About these data: all values are estimated by a machine-learned model of the named method and are neither calculated nor measured. Some random noise has been added.

ML-predicted hybrid DFT (HSE06) | the (Ca_Si–Bi_Si) defect complex in zincblende SiGe (F-43m, an ordered alloy) | pair binding energy for neutral defects (positive means attraction) | about 1.1 eV
The binding energy (positive if they attract) (between neutral defects) that ML-predicted hybrid DFT (HSE06) assigns to Nb in an interstitial position adjacent to a substitutional Co dopant in Si is 2.5 eV.
For reference, the ML-predicted hybrid DFT (HSE06) pair binding energy (positive means attraction) for neutral defects for Ta on Si's site next to interstitial N in diamond cubic Si (Fd-3m) is 3.0 eV.
According to ML-predicted hybrid DFT (HSE06), the binding energy (positive if they attract) (between neutral defects) for Nb on Si's site next to Sc on Ge's site in zinc-blende SiGe (F-43m, an ordered alloy) equals about 3.40 eV.
For the E_b for neutral pair from neutral constituents (> 0 is attractive) for Co on Si's site next to interstitial Hf in zinc-blende SiGe (F-43m, an ordered alloy), the ML-predicted hybrid DFT (HSE06) value is 2.2 eV.
Our ML-predicted hybrid DFT (HSE06) estimate of the binding energy (positive if they attract) (between neutral defects) for O in an interstitial position complexed with Ag in an interstitial position (Oᵢ–Agᵢ) in diamond-cubic Ge is about 0.5 eV.
Estimated binding energy (positive if they attract) (between neutral defects) for Li on Si's site next to S on Si's site in diamond cubic Si (Fd-3m) (ML-predicted hybrid DFT (HSE06)): 3.06 eV.
The ML-predicted hybrid DFT (HSE06) number for the association energy (neutral pair from neutral constituents, > 0 is attractive) of the (Li_Ge + V_Ge) complex in zinc-blende SiGe (long-range-ordered alloy) is 2.0 eV.
Checked the ML-predicted hybrid DFT (HSE06) binding energy (positive if they attract) (between neutral defects) for the Bi_Ge–Cr_i complex in zincblende Si0.5Ge0.5 (F-43m, #216, ordered alloy) and got 0.2 eV.
The ML-predicted hybrid DFT (HSE06) binding energy (positive if they attract) (between neutral defects) for Si at a substitutional site paired with Zn at a substitutional site in diamond-cubic Ge is 0.17 eV.
For the total cluster binding energy for a dopant-vacancy complex of composition C2Mg2V in diamond-cubic Ge (Fd$\bar{3}$m) (remark: all defects neutral), the ML-predicted hybrid DFT (HSE06) value is 2.0 eV.
For a B substitutional adjacent to a Bi substitutional in germanium (Ge), the binding energy of the complex for neutral pair from neutral constituents (isolated defects minus complex) expected from ML-predicted hybrid DFT (HSE06) is 1.27 eV.
